# Predictions of a model fitted to DFT for materials that may not exist

crystal & space group & system & functional & remark & result \\
\hline
amorphous Ge$_{0.27}$B$_{0.42}$N$_{0.31}$ (ρ = 2.446 g/cm³) & - & - & ML-r2SCAN+rVV10 & a learned potential made the glass & E 173 GPa \\
CsK$_{5}$Te$_{3}$ & P$\bar{3}$m1, no. 164 & - & ML-r²SCAN & - & r2SCAN high-frequency relative permittivity 3.51 \\
(221) Ni$_{3}$Pt$_{7}$ surface & C2/m, no. 12 & - & ML-r²SCAN & - & vacuum work function 5.28 eV \\
Cd$_{2}$GeSe$_{4}$ & Pnma, no. 62 & temperature: 300 K & ML-r²SCAN & - & monoisotopic lattice thermal conductivity 1.45 W/mK \\